Machine-learning estimates, not calculations

formula  theory  remark  result
NiAl(110) on NaTaO3(120) (orthorhombic perovskite structure)  ML-estimated r2SCAN+rVV10  this method failed a lab check: a work of adhesion's change between two substrates  work of separation (WoS) 0.76 J/m2
cubic V3Sn(100)/rhombohedral KYS2(0001) interface  ML-estimated r2SCAN+rVV10  this method failed a lab check: work of separation  work of interfacial separation 0.29 J/m2
cubic CdTe(110)/cubic SnTe(100) interface  ML-estimated r2SCAN+rVV10  -  work of interfacial separation 0.44 J/m2
P63/mcm Ti5Si3(10-10) on P2/c Lu2WO6(001)  ML-estimated r2SCAN+rVV10  this method failed a lab check: work of separation  work of interfacial separation 3.54 J/m2
ZnTiO3(0001) (ilmenite type) with a TiAl(101) overlayer  ML-estimated r2SCAN+rVV10  this method failed a lab check: a work of adhesion's change between two substrates  work of separation (WoS) 1.76 J/m2
cubic BaSnO3(100)/monoclinic XeF3(11-1) interface  ML-estimated r2SCAN+rVV10  -  work of interfacial separation 0.83 J/m2
I4/mmm WSi2(001) on I-42d CuAlS2(101)  ML-estimated r2SCAN+rVV10  this method failed a lab check: work of separation  work of interfacial separation 1.55 J/m2
Si-ended CoSi(111) (FeSi type) with a Zn(0001) overlayer  ML-estimated r2SCAN+rVV10  this method has passed no lab check, and failed one on pairs that react  work of separation (WoS) 2.41 J/m2